Machine-learning estimates, not calculations

compound  space group  case  functional  result
baddeleyite-type HfO2  -  Al_Hf–P_O center  surrogate HSE06  binding energy (positive if they attract) (Al_Hf(-1) + P_O(+5) → Al_Hf–P_O(+4)) 3.69 eV
3C-SiC  F-43m  titanium hopping between interstitial positions, net charge 0  surrogate r2SCAN  migration barrier 2.07 eV